Machine-learning estimates, not calculations

With ML-estimated r2SCAN, we obtain for As(i) in the +3 charge state in HfO2 (Pca21) (polar orthorhombic) a migration enthalpy of 2.13 eV.